Estimates, from a fitted model

Columns: ML-estimated dielectric constant; ML-estimated band-gap energy [eV]; ML-estimated Debye temperature [kelvins]; ML-estimated enthalpy of formation from the elements [eV/atom]
TaMn2LaO6, 28.0, 2.83, 410, -2.93
Ba1.09Sr0.91ZnWO6, 25.1, 3.58, 360, -2.72
Mg0.95Fe0.05O, 10.7, 4.87, 900, -3.02
PrSr2SbO6, 17.4, 3.94, 430, -2.95
HAlMo2O8, 6.4, 4.06, 400, -2.15
Sr3Rb2S4O16, 8.2, 7.55, 320, -2.35
VMgNaO4, 8.0, 3.49, 550, -2.63
kieserite-type ZnH2SeO5, 7.5, 4.66, 360, -1.15
Hg2H4C4S3Br6Sb4, 11.5, 2.26, 130, -0.06
IrAs2O7, 8.8, 1.53, 370, -1.20
NaBiSi2O6, 10.7, 4.04, 400, -2.49
Nb2ZrSrO8, 32.1, 3.96, 440, -3.25
Mn2Te5S6, 20.8, 1.32, 190, -0.27
CaPb2O5, 16.5, 2.19, 320, -1.58
NbAlBa2O6, 22.2, 3.85, 520, -3.32
rhombohedral Cr2BaLi2S8 [R-3m], 11.3, 1.32, 280, -1.09